# A fitted model's guesses for known or invented materials

Calculations on crystalline TaZrC2 on amorphous ZrO2 with ML-DFT (r2SCAN) (remark: a learned potential made the glass) yield an unrelaxed work of separation of 2.06 J/m2.

With ML-DFT (r2SCAN), we obtain for the crystalline W₃ScN₄–HfO₂ interface, interfacial oxygen 4.5 nm⁻² (remark: a learned potential made the glass) an unrelaxed work of separation of 4.53 J/m2.

With ML-DFT (r2SCAN), we obtain for the CdPt–Al₂O₃ interface (remark: a learned potential made the glass) an unrelaxed work of separation of 1.07 J/m2.

Calculations on Ni3W on amorphous ZrO2 with ML-DFT (r2SCAN) (remark: a learned potential made the glass) yield an unrelaxed work of separation of 2.05 J/m2.

With ML-DFT (r2SCAN), we obtain for the PtSr–Al₂O₃ interface, interfacial oxygen 4.5 nm⁻² (remark: a learned potential made the glass) an unrelaxed work of separation of 2.38 J/m2.

With ML-DFT (r2SCAN), we obtain for the crystalline Zr₃Hf–HfSiO₄ interface, interfacial oxygen 7 nm⁻² (remark: a learned potential made the glass) an unrelaxed work of separation of 1.92 J/m2.

Calculations on the Sn₃Cd–SiO₂ interface with ML-DFT (r2SCAN) (remark: a learned potential made the glass) yield an unrelaxed work of separation of 0.07 J/m2.

With ML-DFT (r2SCAN), we obtain for the Sr₃Pd–Al₂O₃ interface (remark: a learned potential made the glass) an unrelaxed work of separation of 2.18 J/m2.

Calculations on the crystalline TaZrN₂–SiO₂ interface with ML-DFT (r2SCAN) (remark: a learned potential made the glass) yield an unrelaxed work of separation of 0.64 J/m2.

Calculations on the Ta₃Ti–HfSiO₄ interface with ML-DFT (r2SCAN) (remark: a learned potential made the glass) yield an unrelaxed work of separation of 2.63 J/m2.

With ML-DFT (r2SCAN), we obtain for the MoPb–SiO₂ interface (remark: a learned potential made the glass) an unrelaxed work of separation of 0.07 J/m2.

Calculations on the crystalline Pt₃Ni–HfO₂ interface with ML-DFT (r2SCAN) (remark: a learned potential made the glass) yield an unrelaxed work of separation of 1.43 J/m2.

With ML-DFT (r2SCAN), we obtain for the crystalline BeNiC₂–HfSiO₄ interface, interfacial oxygen 7 nm⁻² (remark: a learned potential made the glass) an unrelaxed work of separation of 1.88 J/m2.

Calculations on the crystalline MoNb–Al₂O₃ interface with ML-DFT (r2SCAN) (remark: a learned potential made the glass) yield an unrelaxed work of separation of 2.50 J/m2.

With ML-DFT (r2SCAN), we obtain for the PtCd–Al₂O₃ interface (remark: a learned potential made the glass) an unrelaxed work of separation of 1.00 J/m2.

With ML-DFT (r2SCAN), we obtain for the BaZr–ZrO₂ interface (remark: a learned potential made the glass) an unrelaxed work of separation of 2.87 J/m2.

Calculations on the crystalline Zr₃AlN₄–ZrO₂ interface, interfacial oxygen 4.5 nm⁻² with ML-DFT (r2SCAN) (remark: a learned potential made the glass) yield an unrelaxed work of separation of 5.50 J/m2.

Calculations on the crystalline Ni₃Ru–ZrO₂ interface with ML-DFT (r2SCAN) (remark: a learned potential made the glass) yield an unrelaxed work of separation of 1.61 J/m2.

Calculations on Ni3Ga on amorphous Al2O3 with ML-DFT (r2SCAN) (remark: a learned potential made the glass) yield an unrelaxed work of separation of 1.14 J/m2.

Calculations on the crystalline Ta₃AuN₄–Al₂O₃ interface, interfacial oxygen 7 nm⁻² with ML-DFT (r2SCAN) (remark: a learned potential made the glass) yield an unrelaxed work of separation of 3.52 J/m2.

Calculations on Bi on amorphous ZrO2 with 4.5 O/nm² between them with ML-DFT (r2SCAN) (remark: a learned potential made the glass) yield an unrelaxed work of separation of 2.25 J/m2.

Calculations on the crystalline Ti₃V–ZrO₂ interface with ML-DFT (r2SCAN) (remark: a learned potential made the glass) yield an unrelaxed work of separation of 4.89 J/m2.

Calculations on the Sb₃Ti–Al₂O₃ interface, interfacial oxygen 7 nm⁻² with ML-DFT (r2SCAN) (remark: a learned potential made the glass) yield an unrelaxed work of separation of 2.28 J/m2.

With ML-DFT (r2SCAN), we obtain for the largely disordered AlPt–Al₂O₃ interface, interfacial oxygen 7 nm⁻² (remark: a learned potential made the glass) an unrelaxed work of separation of 3.32 J/m2.

Calculations on the MgPd–SiO₂ interface with ML-DFT (r2SCAN) (remark: a learned potential made the glass) yield an unrelaxed work of separation of 1.14 J/m2.

With ML-DFT (r2SCAN), we obtain for the AlSc–ZrO₂ interface (remark: a learned potential made the glass) an unrelaxed work of separation of 3.66 J/m2.

With ML-DFT (r2SCAN), we obtain for the largely disordered CaMg–HfSiO₄ interface, interfacial oxygen 4.5 nm⁻² (remark: a learned potential made the glass) an unrelaxed work of separation of 2.51 J/m2.

With ML-DFT (r2SCAN), we obtain for the AlY–HfSiO₄ interface (remark: a learned potential made the glass) an unrelaxed work of separation of 2.32 J/m2.

Calculations on Zr3Ti on amorphous SiO2 with ML-DFT (r2SCAN) (remark: a learned potential made the glass) yield an unrelaxed work of separation of 3.27 J/m2.

Calculations on Rh3Mg on amorphous ZrO2 with ML-DFT (r2SCAN) (remark: a learned potential made the glass) yield an unrelaxed work of separation of 2.54 J/m2.

Calculations on the Ag₃Pd–ZrO₂ interface with ML-DFT (r2SCAN) (remark: a learned potential made the glass) yield an unrelaxed work of separation of 0.61 J/m2.

Calculations on the Sc₃Ba–HfO₂ interface with ML-DFT (r2SCAN) (remark: a learned potential made the glass) yield an unrelaxed work of separation of 3.17 J/m2.